Crystal, Space group, System, Theory, Ionization energy [eV]
tetragonal Zn₂BiSb₃(100), P4₁, -, ML-r2SCAN+rVV10, 4.58
orthorhombic Zn₃Mn₂O₅(130), Cmc2₁, -, ML-r2SCAN, 4.45
triclinic Ag₂CdZnF₈(211), P1̄, -, ML-r2SCAN, 7.90
trigonal magnesium metaphosphate(101̄2), P3̄1m, -, ML-r2SCAN+rVV10, 7.83
tetragonal K₂PaTaO₆(210), P4mm, -, ML-r2SCAN, 4.81
monoclinic CuZnO₂(010), C2/m, -, ML-r2SCAN+U, 5.43
monoclinic Sb₄Te₃S₃(112), Cm, -, ML-r2SCAN+rVV10, 5.11
Ta2IrO8, P21/c, (100) surface, ML-r2SCAN, 7.53
orthorhombic Ag₂MgSnSe₄(120), Pmn2₁, -, ML-r2SCAN+rVV10, 5.66
Mg2Ge2As3P, C2, (30-1) surface, ML-r2SCAN, 5.36
cubic cesium hexachlorocerate(IV), Fm3̄m, (110) face, ML-r2SCAN+rVV10, 7.52
triclinic Ga₇MoSi₈O₂₈(113̄), P1, -, ML-r2SCAN, 5.88
triclinic K₂Li(SCN)₃(101̄), P1, -, ML-r2SCAN+rVV10, 5.70
monoclinic Cs₂PbSe₂(102), P2₁/c, -, ML-r2SCAN, 3.25
monoclinic TlCaB₅O₁₀(111̄), P2₁/c, -, ML-r2SCAN, 6.30
rhombohedral K₄CaI₆(112̄0), R3̄c, -, ML-r2SCAN+rVV10, 5.81